Machine-learning estimates, not calculations

ML-predicted HSE06 gives substitutional S on the N site in the first coordination shell of the Fe-on-Al substitution in wurtzite AlN (remark: shallow levels aren't counted) an energy of the +1/0 transition above the valence band top of 2.45 eV.

surrogate HSE06 gives the Mg_Si-Fe_i pair in α-quartz SiO2 (remark: shallow levels aren't counted) a +1/0 thermodynamic level (from VBM) of 2.46 eV.

ML-HSE06 predicts that the nearest-neighbour configuration of substitutional S on the Ge site and the Y_Ge substitutional defect in SiGe, ordered as zinc blende (the real alloy is random) (remark: shallow levels aren't counted) has a 0/-1 level, VBM-referenced of 0.9 eV.

estimated HSE06 gives a single Be atom replacing Zn next to one As atom in place of a host O atom in crystalline InGaZnO4, with Ga and Zn ordered in rows (remark: shallow levels aren't counted) a 0/-1 level, VBM-referenced of 2.34 eV.

ML-predicted HSE06 gives a complex of substitutional Li on the Hf sublattice and a Li atom at an interstitial site in monoclinic HfO2 (P21/c) (remark: shallow levels aren't counted) a transition level above valence band (+1/0) of 0.76 eV.

ML-estimated HSE06 gives the Br_N-Na_i pair in beta-Si3N4 (P63/m) (remark: shallow levels aren't counted) a ε(+3/+1) referenced to the valence band edge of 2.48 eV.

surrogate HSE06 predicts that bromine in place of one germanium atom paired with iodine at a germanium site in germanium (remark: shallow levels aren't counted) has a transition level above valence band (+2/+1) of 0.45 eV.

ML-predicted HSE06 gives the B_Zr-N_O complex in baddeleyite (ZrO2) (remark: shallow levels aren't counted) a transition level above valence band (+2/-2) of 2.55 eV.